Estimates from a network trained on simulations (not simulated directly):

Calculations on W₁₁Sb₆₃Se₂₆ glass with ML-r2SCAN+rVV10 (remark: a learned potential made the glass) yield an elastic modulus of 32.8 GPa.